Surrogate-model predictions

[ML-r²SCAN+rVV10] ZrC(100)/ErMg(100) interface: work of separation = 2.3 J/m2
[ML-r²SCAN+rVV10] hexagonal BN(0001)/KHoS2(0001) interface: work of separation = 0.2 J/m2
[ML-r²SCAN+rVV10] B13C2(01-12)/cubic ZnS(100) interface (remark: this method failed a lab check: work of separation): work of separation = 2.9 J/m2
[ML-r²SCAN+rVV10] hexagonal NbN(10-12)/Li2CeP2(0001) interface (remark: this method failed a lab check: work of separation): work of separation = 2.3 J/m2
[ML-r²SCAN+rVV10] Cu6Sn5(100)/Sc2Te3(001) interface (remark: this method failed a lab check: work of separation): work of separation = 0.9 J/m2
[ML-r²SCAN+rVV10] HfRu(110)/Ag2BaS2(0001) interface (remark: this method failed a lab check: work of separation): work of separation = 1.6 J/m2
[ML-r²SCAN+rVV10] Hf5Ge3(0001)/Ti2GaC(0001) interface: work of separation = 4 J/m2
[ML-r²SCAN+rVV10] Os(0001)/LaRh2(111) interface: work of separation = 3.6 J/m2
[ML-r²SCAN+rVV10] YGa2(0001)/bcc W(110) interface: work of separation = 3.6 J/m2
[ML-r²SCAN+rVV10] LaCuO2(01-12)/monoclinic ZrO2(111) interface: work of separation = 1.4 J/m2
[ML-r²SCAN+rVV10] WS2(0001)/SiC2N4(111) interface: work of separation = 0.3 J/m2
[ML-r²SCAN+rVV10] tetragonal YSi2(001)/AgScSe2(0001) interface (remark: this method failed a lab check: work of separation): work of separation = 1.3 J/m2
[ML-r²SCAN+rVV10] Sc(0001)–Ta2Si(112) (CuAl2 structure) interface (remark: this method has passed no lab check, and failed one on pairs that react): work of separation = 3.8 J/m2
[ML-r²SCAN+rVV10] Pnma Ca2SiO4(010) on P21/m HfS3(001): work of separation = 0.4 J/m2
[ML-r²SCAN+rVV10] Mo(100)/Mg2NF(001) interface (remark: this method failed a lab check: work of separation): work of separation = 1.8 J/m2
[ML-r²SCAN+rVV10] Li(110)–MoB2(10−14) (rhombohedral MoB2 structure) interface (remark: this method has passed no lab check, and failed one on pairs that react): work of separation = 2.5 J/m2
[ML-r²SCAN+rVV10] Fm-3m Ir(111) on P2/c YTaO4(010) (remark: this method failed a lab check: work of separation): work of separation = 1 J/m2
[ML-r²SCAN+rVV10] P-3m1 MgI2(0001) on R-3m B(01-12): work of separation = 0.3 J/m2
[ML-r²SCAN+rVV10] Pt(111)–HfGeO4(112) (scheelite structure) interface (remark: this method failed a lab check: a work of adhesion's change between two substrates): work of separation = 1.5 J/m2
[ML-r²SCAN+rVV10] I4/mmm Pt2Si(100) on P63/mmc Tc(0001): work of separation = 4.1 J/m2
[ML-r²SCAN+rVV10] CrSBr(001)/LaLuO3(001) interface: work of separation = 0.4 J/m2
[ML-r²SCAN+rVV10] LuIr2(111)/CaAl4O7(100) interface (remark: this method failed a lab check: work of separation): work of separation = 1.7 J/m2
[ML-r²SCAN+rVV10] B(10-11)/CaSnF6(01-12) interface: work of separation = 1.7 J/m2
[ML-r²SCAN+rVV10] CaS(100)/Ba2ZnN2(101) interface: work of separation = 0.5 J/m2